| formula | space group | method | k-linear conduction-band spin-splitting coefficient [eV Å] |
|---|---|---|---|
| CaBi10O10Se6 | C2/c | ML-r2SCAN with spin–orbit coupling | 0.0000 |
| In6Ag6Pd3Se26S | Cc | ML-r2SCAN with spin–orbit coupling | 0.0966 |
| Ba2Al2O5 | Imma | ML-r2SCAN with spin–orbit coupling | 0.0000 |
| C5H7I3N2 | P-1 | ML-r2SCAN with spin–orbit coupling | 0.0000 |
| AgPbBiCl6 | P-1 | ML-r2SCAN with spin–orbit coupling | 0.0000 |
| KSi2P3 | C2/c | ML-r2SCAN with spin–orbit coupling | 0.0000 |
| La4Ga2Co2PbO14 | R-3 | ML-r2SCAN with spin–orbit coupling | 0.0000 |
| Sr2CaPo3Te8Pt | P-1 | ML-r2SCAN with spin–orbit coupling | 0.0000 |
| K3GaAs2 | P-1 | ML-r2SCAN with spin–orbit coupling | 0.0000 |
| Li4Mg3Ge2N6 | C2/m | ML-r2SCAN with spin–orbit coupling | 0.0000 |
| C20H15OBiS2 | P-1 | ML-r2SCAN with spin–orbit coupling | 0.0000 |
| RbGa2(HO3)F2 | P2/m | ML-r2SCAN with spin–orbit coupling | 0.0000 |